Calculated results with some random noise added

Compound  Space group  System  Theory  Remark  Result
monoclinic HfO2  P21/c  complex of Nb on the Hf site and S on the O site  approximate HSE06  a level of Nb_Hf–S_O may be missing  stabilization energy of the pair in Nb_Hf(0) + S_O(0) → Nb_Hf–S_O(0) 0.08 eV
InGaZnO4  P2/m  extra, interstitial F atom beside F in place of one O atom, an ordered alloy  approximate HSE06  F_i(+1) can rearrange into a lower defect; F_i can rearrange into a lower defect  charge-conserving binding energy for F_O(+1) + F_i(+1) → F_O–F_i(+2) -0.06 eV
bixbyite In2O3  -  nearest-neighbor pair of a Mo atom occupying an In site and Hf in place of one In atom  approximate HSE06  Hf_In–Mo_In(+4) may not be converged  binding energy at E_F = mid-gap -1.25 eV
4H-SiC  P6$_{3}$mc  complex formed by a gallium dopant on a silicon site and a vanadium dopant on a silicon site  approximate hybrid DFT (HSE06)  -  binding energy (positive if they attract) (between neutral defects) 1.69 eV
bixbyite Y2O3  -  Hf on Y's site next to Hf on Y's site  approximate HSE06  -  binding energy of the -1 complex 0.79 eV
wurtzite GaN  -  1NN complex of a single Cd atom replacing Ga with one P atom in place of a host N atom  approximate HSE06  Cd_Ga–P_N can rearrange into a lower defect  equilibrium binding energy at mid-gap -0.4 eV
germanium  -  complex of an As atom occupying a Ge site and a vacancy on the Ge site  approximate HSE06  -  binding energy (attraction positive) for As_Ge(+1) + v_Ge(-1) → As_Ge–v_Ge(0) 1.05 eV
h-BN  P63/mmc  O substituting for N immediately neighbouring a vacant N site  approximate HSE06  O_N–v_N(+1) has rearranged away from the named sites; O_N–v_N can rearrange into a lower defect  neutral-state association energy -0.39 eV
zinc-blende InP  -  nearest-neighbour configuration of the S_P substitutional defect and an extra H atom between lattice sites  approximate HSE06  -  complex binding energy, S_P(+1) + H_i(-1) → S_P–H_i(0) 0.94 eV
silicon  -  Sn_Si substitution paired with a Co interstitial  approximate HSE06  -  binding energy at E_F = the valence band's top -0.38 eV
rhombohedral LaAlO3  -  F in place of one O atom next to Hf on the Al site  approximate HSE06  -  binding energy associated with F_O(+1) + Hf_Al(+1) → F_O–Hf_Al(+2) -0.44 eV
wurtzite AlN  P63mc  single H interstitial as a nearest neighbour of substitutional Y on the Al site  approximate HSE06  -  binding energy (positive if they attract) (Y_Al(0) + H_i(-1) → Y_Al–H_i(-1)) 0.56 eV